Estimated by a model fitted to DFT

According to estimated r2SCAN+rVV10, YbIn (110) covered by TaIr$_{3}$ (111) has a separation work of 3.28 J/m2. According to estimated r2SCAN+rVV10, copper gallium telluride (110) covered by c-BN (110) has a separation work of 0.28 J/m2.